| crystal | symmetry | functional | result |
|---|---|---|---|
| Zr₈FeIr₃ | C222 | ML-r2SCAN meta-GGA | figure of merit ρ_0λ 21 ×10⁻¹⁶ Ω m² |
| C₈H₂₂Al₂F₂Br₂O₈P₂ | P1̄ | ML-r²SCAN+rVV10 | maximum phonon gap 1462 cm-1 |